Machine-learning estimates, not calculations

1. monoclinic HfO2 (space group P21/c), N on O's site next to Se on O's site: ML-predicted HSE06 (remark: shallow levels aren't counted) (5+/7+) charge transition level below the CBM 5.03 eV
2. α-aluminum(III) oxide, C-Sr pair (CAl–SrAl): surrogate HSE06 (remark: shallow levels aren't counted) (0/+) charge transition level above the VBM 1.23 eV
3. 4H-carborundum, O-Sn pair (OSi–SnSi): surrogate HSE06 E_bind (> 0 is attractive) for neutral defects 0.55 eV
4. ordered Hf0.5Zr0.5O2 (space group Pc), W-vacancy pair (WHf–VZr), an ordered alloy: surrogate HSE06 (remark: shallow levels aren't counted) (3-/2-) charge transition level above the VBM 3.91 eV
5. wurtzite AlN (space group P63mc), Ga on N's site next to Sn on Al's site: ML-HSE06 (remark: shallow levels aren't counted) (3+/4+) charge transition level above the VBM 0.43 eV
6. monoclinic gallium sesquioxide, Te-N pair (Te_O–N_i): surrogate HSE06 (remark: shallow levels aren't counted) (-/0) charge transition level above the VBM 2.75 eV
7. gallium mononitride, B-B pair (BGa–BGa): ML-predicted HSE06 E_bind (> 0 is attractive) for B_Ga (q = 0) + B_Ga (q = 0) → (B_Ga-B_Ga) (q = 0) -0.05 eV
8. low quartz (silicon(IV) oxide), C-Zn pair (CO–ZnSi): ML-HSE06 E_bind (> 0 is attractive) for C_O (q = +2) + Zn_Si (q = 0) → (C_O-Zn_Si) (q = +2) 7.49 eV
9. hexagonal boron nitride, As-Mg pair (AsB–MgB): ML-HSE06 E_bind (> 0 is attractive) for EF at the CBM 0.13 eV